{"formula": "potassium thallium sulfide KTlS₃", "sg": "Cmc2₁", "xc": "ML-r²SCAN+rVV10 shifted to the HSE06 gap", "index of refraction for c-polarized light (589 nm)": 2.9}
{"formula": "aluminum niobium oxide Al₃NbO₇", "sg": "Cmcm", "xc": "ML-r²SCAN shifted to the HSE06 gap", "index of refraction for c-polarized light (589 nm)": 2.0}
{"formula": "TiCrTeO₆", "sg": "P3̄1c", "xc": "ML-r²SCAN shifted to the HSE06 gap", "index of refraction for c-polarized light (589 nm)": 2.3}
{"formula": "tin potassium selenide SnKSe₃", "sg": "Cmc2₁", "xc": "ML-r²SCAN+rVV10 shifted to the HSE06 gap", "index of refraction for c-polarized light (589 nm)": 3.1}
{"formula": "C₂H₆Br₃InTe", "sg": "Pnma", "xc": "ML-r²SCAN+rVV10 shifted to the HSE06 gap", "index of refraction for c-polarized light (589 nm)": 2.0}
{"formula": "Ce2UIn3F15", "sg": "R3", "xc": "ML-r²SCAN+U shifted to the HSE06 gap", "index of refraction for c-polarized light (589 nm)": 1.7}
{"formula": "AgCrSiSe₃", "sg": "Cmcm", "xc": "ML-r²SCAN shifted to the HSE06 gap", "index of refraction for c-polarized light (589 nm)": 3.9}
{"formula": "GeSb₂Se₄", "sg": "Pbam", "xc": "ML-r²SCAN+rVV10 shifted to the HSE06 gap", "index of refraction for c-polarized light (589 nm)": 4.2}
{"formula": "rubidium calcium indium bromide RbCaInBr₆", "sg": "P312", "xc": "ML-r²SCAN+rVV10 shifted to the HSE06 gap", "index of refraction for c-polarized light (589 nm)": 1.8}
{"formula": "BiAs₃Se₆", "sg": "R3m", "xc": "ML-r²SCAN+rVV10 shifted to the HSE06 gap", "index of refraction for c-polarized light (589 nm)": 6.3}
{"formula": "ordered Sr₀.₇₅Ba₀.₂₅S", "sg": "Cmmm", "xc": "ML-r²SCAN+rVV10 shifted to the HSE06 gap", "index of refraction for c-polarized light (589 nm)": 2.2}
{"formula": "MgZrF6", "sg": "R-3", "xc": "ML-r²SCAN+U shifted to the HSE06 gap", "index of refraction for c-polarized light (589 nm)": 1.4}
{"formula": "NaNiPS₄", "sg": "I4/mcm", "xc": "ML-r²SCAN+rVV10 shifted to the HSE06 gap", "index of refraction for c-polarized light (589 nm)": 2.6}
{"formula": "TaFe₂Bi₂P₃O₁₆", "sg": "P3̄m1", "xc": "ML-r²SCAN+U shifted to the HSE06 gap", "index of refraction for c-polarized light (589 nm)": 2.0}
{"formula": "K₂POF₅", "sg": "I4mm", "xc": "ML-r²SCAN shifted to the HSE06 gap", "index of refraction for c-polarized light (589 nm)": 1.4}
{"formula": "Mg₂ZnTeO₆", "sg": "R3", "xc": "ML-r²SCAN+U shifted to the HSE06 gap", "index of refraction for c-polarized light (589 nm)": 1.9}